Sr2Zn3AuGa4 (P-4m2), (112) surface by ML-DFT-r2SCAN -> tensile surface stress averaged over directions 0.71 N/m
Sn₄Se₃O₂ (No. 12), (3 1 2̄) surface plane by ML-r2SCAN+rVV10 -> tensile surface stress averaged over directions 0.20 N/m
Ca3IrN3 (Cmcm), (112) surface by ML-DFT-r2SCAN -> tensile surface stress averaged over directions 0.69 N/m
GeBiS (No. 62), (0 1 2) surface plane by ML-DFT-r2SCAN -> tensile surface stress averaged over directions 0.22 N/m
In₆Te (No. 148), (101̄1) surface plane by ML-DFT-r2SCAN -> tensile surface stress averaged over directions 0.40 N/m
BaNi₂Ge (No. 59), (0 1 1) surface plane by ML-DFT-r2SCAN -> tensile surface stress averaged over directions 0.94 N/m
LaMnCoP₂ (No. 119), (0 0 1) surface plane by ML-DFT-r2SCAN -> tensile surface stress averaged over directions 0.48 N/m
CoPdGe (P4/nmm), (100) surface by ML-DFT-r2SCAN -> tensile surface stress averaged over directions 1.05 N/m
CaY2Al2 (P21/c), (110) surface by ML-DFT-r2SCAN -> tensile surface stress averaged over directions 0.52 N/m
YScZrPbB3N (R-3m), (10-14) surface by ML-DFT-r2SCAN -> tensile surface stress averaged over directions 2.05 N/m
WRh₂ (No. 71), (0 1 1) surface plane by ML-DFT-r2SCAN -> tensile surface stress averaged over directions 3.10 N/m
NiTa3Se6 (P6322), (10-10) surface by ML-DFT-r2SCAN -> tensile surface stress averaged over directions 0.14 N/m
RbSCN (No. 62), (1 0 0) surface plane by ML-r2SCAN+rVV10 -> tensile surface stress averaged over directions 0.13 N/m
Sr6Pd2Pt (P-31m), (10-11) surface by ML-DFT-r2SCAN -> tensile surface stress averaged over directions 0.26 N/m
Ru₆S (No. 2), (0 0 1) surface plane by ML-DFT-r2SCAN -> tensile surface stress averaged over directions 1.95 N/m
Ni₃RaIr₂O₉ (No. 14), (1 0 0) surface plane by ML-DFT-r2SCAN -> tensile surface stress averaged over directions 0.36 N/m